Calculated results with some random noise added

At the approximate HSE06 level, the Hf monovacancy next to one F atom in place of a host O atom in monoclinic HfO2 (remark: v_Hf(-4) may not be converged) shows a complex binding energy with E_F at the conduction band's bottom of 1.84 eV. At the approximate HSE06 level, a nearest-neighbor pair of a W_In substitution and lithium on the zinc site in crystalline InGaZnO4, with Ga and Zn ordered in rows shows a binding energy (positive if they attract) (Li_Zn(-1) + W_In(+2) → Li_Zn–W_In(+1)) of 0.79 eV. According to approximate HSE06, Ca on the Y site paired with a Si atom occupying an Y site in bixbyite Y2O3 has a binding energy (positive if they attract) (Ca_Y(-1) + Si_Y(+1) → Ca_Y–Si_Y(0)) of 0.47 eV. According to approximate HSE06, interstitial Cr in charge state +1 in orthorhombic Si2N2O (unpaired electrons: 5) has a migration energy (along [0 0 1]) of 0.35 eV.